# Neural-network predictions for materials that may not exist (not first-principles results)

crystal & theory & remark & dens. [g/cm^3] \\
\hline
a-Hf–Al–B–O (19.8 at.% Hf, 11.9 at.% Al, 4.3 at.% B and 64 at.% O) & ML-r²SCAN+rVV10 & a learned potential made the glass & 7.07 \\
a-Ta–Hf–O (19.3 at.% Ta, 10.8 at.% Hf and 69.9 at.% O) & ML-r²SCAN+rVV10 & a learned potential made the glass & 8.20 \\
a-Si–Ge–B–O (21.1 at.% Si, 8.5 at.% Ge, 4.4 at.% B and 65.9 at.% O) & ML-r²SCAN+rVV10 & a learned potential made the glass & 2.55 \\
amorphous Y56Al30Ge14 oxide & ML-r²SCAN+rVV10 & a learned potential made the glass & 4.59 \\